Machine-learning estimates, not calculations

With ML-predicted HSE06, we obtain for interstitial Cr diffusion in ordered zincblende InGaAs$_2$ [#115] (+2 charge state) a migration barrier of 0.64 eV.